formula; space group; case; functional; remark; result
a-As17Se61S22 (at.%); -; -; an ML model of a learned potential; -; volumetric mass density 3.70 g/cc
Ba2OSe; Pmmn; O migration by the vacancy mechanism, charge: -2, path: the easiest; ML-r2SCAN on a learned potential's paths; -; activation energy for migration 0.93 eV
a-Ge46As27Te22Se5 (at.%); -; -; ML-hybrid DFT (HSE06); a learned potential made the glass; estimated Eg excluding tail states 1.38 eV
AgVO3; Cm; Si on V's site; ML-r2SCAN with HSE06 band edges; further charges may be stable; (0/-1) thermodynamic transition level above the valence band edge 0.93 eV